At the ML-r²SCAN+rVV10 level, PdTe₂/monolayer MoTe₂ shows a unrelaxed work of separation of 0.31 J/m².
According to ML-r²SCAN+rVV10, cubic ScPt₃(110)/tetragonal BaTiO₃(210) (remark: this method failed a lab check) has a work of separation of 2.07 J/m².
According to an ML model of the study of adsorption in HSE06 (starting from r²SCAN's structures), the (101) surface plane of tetragonal tin dioxide (SnO₂) [I4/m, No. 87] has an adsorption energy of H by HSE06 of -0.47 eV.
At the ML-r²SCAN level, hexagonal TeWGa [P6₃cm, No. 185] shows an energy of formation of 0.02 eV per atom.
At the ML-r²SCAN level, amorphous Cu20Mg17Zn43Si20 (remark: a learned potential made the glass; the modulus is about 15% above a fully relaxed glass's) shows a Young's modulus of 80 GPa.
At the ML-r²SCAN level, a neutral Ca vacancy in CaFe2As2 [I4/mmm] (Ca-rich) shows a defect formation energy of 2.79 eV.
At the ML-r²SCAN+rVV10 level, Cs2TaNiSe4 [C2/c] shows a mean electron mass of 12.6 electron masses.
At the ML-r²SCAN+rVV10 level, triclinic Hg₇Cd₁₆TiSe₁₆S₈ [P1, No. 1] shows a predicted band gap of 0.00 eV.